Machine-learning estimates, not calculations

Ni(001)/BaO-terminated cubic perovskite-structured BaTiO$_3$(001) by ML-predicted r2SCAN+rVV10 (remark: this method failed a lab check: a work of adhesion's change between two substrates) => reversible work per unit area to separate the interface into two free surfaces 0.77 J/m2
ScSi(010)/Tc(10$\bar{1}$0) interface by ML-predicted r2SCAN+rVV10 => work per unit area to separate the interface into two free surfaces 3.43 J/m2
LuRh$_2$(100)/CaF$_2$(110) interface by ML-predicted r2SCAN+rVV10 (remark: this method failed a lab check: work of separation) => work per unit area to separate the interface into two free surfaces 1.27 J/m2
Ti$_3$AlC(111)/WS$_2$(0001) interface by ML-predicted r2SCAN+rVV10 (remark: this method failed a lab check: work of separation) => work per unit area to separate the interface into two free surfaces 1.37 J/m2
Co$_2$MnSi(111)/ZrMo$_2$O$_8$(20$\bar{1}$) interface by ML-predicted r2SCAN+rVV10 (remark: this method failed a lab check: work of separation) => work per unit area to separate the interface into two free surfaces 1.91 J/m2
triclinic HfZrO$_4$(101) [baddeleyite (-101)]/InGaN$_2$(010) [wurtzite (10-10)] interface by ML-predicted r2SCAN+rVV10 => work per unit area to separate the interface into two free surfaces 2.1 J/m2
P4/nmm TmOI(001) on P21/c XeF4(10-2) by ML-predicted r2SCAN+rVV10 => work per unit area to separate the interface into two free surfaces 0.16 J/m2
Pm-3m LaZn(110) on R-3m PdCoO2(01-12) by ML-predicted r2SCAN+rVV10 => work per unit area to separate the interface into two free surfaces 2.93 J/m2
R-3m HgIn(11-20) on P21/m V2O5(001) by ML-predicted r2SCAN+rVV10 (remark: this method failed a lab check: work of separation) => work per unit area to separate the interface into two free surfaces 0.97 J/m2
PrCd(111)/Nb$_4$O$_5$(100) interface by ML-predicted r2SCAN+rVV10 => work per unit area to separate the interface into two free surfaces 2.99 J/m2
Pnnm CuSe2(101) on Fm-3m TiN(100) by ML-predicted r2SCAN+rVV10 => work per unit area to separate the interface into two free surfaces 1.21 J/m2
HfRu(111)/CoAl(110) interface by ML-predicted r2SCAN+rVV10 => work per unit area to separate the interface into two free surfaces 4.26 J/m2
Fm-3m HoS(100) on Fm-3m MgO(100) by ML-predicted r2SCAN+rVV10 (remark: this method failed a lab check: work of separation) => work per unit area to separate the interface into two free surfaces 0.6 J/m2
Os(10$\bar{1}$1)/CuAu$_3$(111) interface by ML-predicted r2SCAN+rVV10 => work per unit area to separate the interface into two free surfaces 3.91 J/m2
Fm-3m LaSb(100) on Pm-3m BaMoO3(100) by ML-predicted r2SCAN+rVV10 => work per unit area to separate the interface into two free surfaces 1.37 J/m2
MnPt(001)/Ru$_5$Si$_3$(010) interface by ML-predicted r2SCAN+rVV10 => work per unit area to separate the interface into two free surfaces 4.08 J/m2
Ag(100)/ZrMo$_2$(100) interface by ML-predicted r2SCAN+rVV10 => work per unit area to separate the interface into two free surfaces 2.76 J/m2
WC(11$\bar{2}$0)/Th$_3$N$_4$(0001) interface by ML-predicted r2SCAN+rVV10 (remark: this method failed a lab check: work of separation) => work per unit area to separate the interface into two free surfaces 2.62 J/m2
Au(001)/ζ-Fe2N-structured Mo$_2$C(111) by ML-predicted r2SCAN+rVV10 (remark: this method has passed no lab check, and failed one on pairs that react) => reversible work per unit area to separate the interface into two free surfaces 2.99 J/m2
PbSb$_2$O$_6$(10$\bar{1}$1)/B$_6$O(01$\bar{1}$2) interface by ML-predicted r2SCAN+rVV10 => work per unit area to separate the interface into two free surfaces 3.03 J/m2
Fm-3m HfN(100) on R-3m BaNiF6(10-10) by ML-predicted r2SCAN+rVV10 (remark: this method failed a lab check: work of separation) => work per unit area to separate the interface into two free surfaces 3.95 J/m2
F-43m CdSe(100) on Fm-3m NiO(100) by ML-predicted r2SCAN+rVV10 => work per unit area to separate the interface into two free surfaces 0.91 J/m2
ZrB$_2$(11$\bar{2}$0)/IrSi(011) interface by ML-predicted r2SCAN+rVV10 => work per unit area to separate the interface into two free surfaces 4.77 J/m2
Pd$_4$S(001)/IrF$_3$(10$\bar{1}$4) interface by ML-predicted r2SCAN+rVV10 (remark: this method failed a lab check: work of separation) => work per unit area to separate the interface into two free surfaces 2.25 J/m2